# Approximate values from a learned model for known or invented materials (not simulated directly)

[ML-r2SCAN with hybrid band edges] amorphous Ti0.8Y0.2O1.63N0.18 on top of 1L-MoSe2 (remark: a learned potential made the glass; this method failed a lab check): CBO (Ti0.8Y0.2O1.63N0.18 relative to MoSe2) = 0.50 eV
[ML-DFT-r2SCAN] La6In5Ni15Ge7 (lanthanum indium nickel germanide) [Pm-3m], (110) face: work function Φ = 3.42 eV
[ML-r2SCAN+rVV10] amorphous Hf0.59Ca0.41OxNy (N/(N+O) = 0.3) (remark: a learned potential made the glass): formation energy per atom (E_form) = -2.93 eV per atom
[ML-r2SCAN with HSE06's shift] amorphous Ge11S32Te57 (remark: a learned potential made the glass; this method failed a lab check): estimated Tauc band gap = 0.73 eV